Surrogate-model predictions

compound & functional & remark & W_sep [J m⁻²] \\
\hline
Ta3B2(110)/YCu5(11-21) interface & ML-r²SCAN+rVV10 & - & 3.8 \\
BeAl2O4(100) (olivine structure)–In(101) interface & ML-r²SCAN+rVV10 & this method failed a lab check: a work of adhesion's change between two substrates & 1.1 \\
Fm-3m Ir(110) on Cmcm BaPd(010) & ML-r²SCAN+rVV10 & - & 2.4 \\
Ir(111) on LaB6(111) (calcium hexaboride structure) & ML-r²SCAN+rVV10 & this method has passed no lab check, and failed one on pairs that react & 3.3 \\